ML estimates for real and hypothetical materials (not calculations)

Formula & Method & Remark & Result \\
\hline
In₀.₄₃₇₅Al₀.₃₇₅Ga₀.₁₈₇₅As₀.₃₇₅Sb₀.₆₂₅/In₀.₉₃₇₅Al₀.₀₆₂₅As₀.₆₈₇₅Sb₀.₃₁₂₅ on InP(001) & ML-HSE06 + SOC & this method failed a lab check & CBM of In₀.₉₃₇₅Al₀.₀₆₂₅As₀.₆₈₇₅Sb₀.₃₁₂₅ relative to In₀.₄₃₇₅Al₀.₃₇₅Ga₀.₁₈₇₅As₀.₃₇₅Sb₀.₆₂₅ -0.71 eV \\
In₀.₁₂₅Ga₀.₈₇₅As₀.₃₇₅Sb₀.₆₂₅/Zn₀.₂₅Mg₀.₇₅Se on InP(110) & ML-HSE06 + SOC & this method failed a lab check & CBM of Zn₀.₂₅Mg₀.₇₅Se relative to In₀.₁₂₅Ga₀.₈₇₅As₀.₃₇₅Sb₀.₆₂₅ 0.28 eV \\
InP/In₀.₀₆₂₅Al₀.₉₃₇₅As on GaSb(001) & ML-HSE06 + SOC & this method failed a lab check & CBM of In₀.₀₆₂₅Al₀.₉₃₇₅As relative to InP 0.39 eV \\
Al0.75Ga0.25As/Ge on GaAs(001) & ML-HSE06 + SOC & this method failed a lab check & CBM of Ge relative to Al₀.₇₅Ga₀.₂₅As -0.14 eV \\
InAs₀.₁₈₇₅P₀.₈₁₂₅/In₀.₅₆₂₅Ga₀.₄₃₇₅P on GaAs(001) & ML-HSE06 + SOC & this method failed a lab check & CBM of In₀.₅₆₂₅Ga₀.₄₃₇₅P relative to InAs₀.₁₈₇₅P₀.₈₁₂₅ 0.35 eV \\
Zn0.4375Cd0.5625Se/Hg0.6875Zn0.3125Se on InP(110) & ML-HSE06 + SOC & this method failed a lab check & CBM of Hg₀.₆₈₇₅Zn₀.₃₁₂₅Se relative to Zn₀.₄₃₇₅Cd₀.₅₆₂₅Se -0.85 eV \\
GaAs₀.₉₃₇₅P₀.₀₆₂₅/In₀.₅₆₂₅Al₀.₄₃₇₅P on GaAs(001) & ML-HSE06 + SOC & this method failed a lab check & CBM of In₀.₅₆₂₅Al₀.₄₃₇₅P relative to GaAs₀.₉₃₇₅P₀.₀₆₂₅ 0.17 eV \\
In₀.₅Ga₀.₅P/GaAs₀.₈₁₂₅P₀.₁₈₇₅ on Si(001) & ML-HSE06 + SOC & this method failed a lab check & CBM of GaAs₀.₈₁₂₅P₀.₁₈₇₅ relative to In₀.₅Ga₀.₅P 0.06 eV \\